Surrogate-model predictions

Calculations on migration of interstitial N in HfO2 (Pca21) (polar orthorhombic, charge -3) with surrogate r2SCAN yield an energy barrier for diffusion (excluding formation) of 1.28 eV. Calculations on the interstitial Sn atom carrying total charge 0 in 3C-SiC with estimated r2SCAN yield a migration enthalpy of 2.25 eV. Calculations on W migration by the interstitial mechanism in GeO2 (P42/mnm) (rutile, charge 0) with ML-estimated r2SCAN yield an energy barrier for diffusion (excluding formation) of 1.67 eV. With ML-r2SCAN, we obtain for B interstitial in the +1 charge state in rock-salt MgO a hopping barrier for long-range diffusion of 2.22 eV.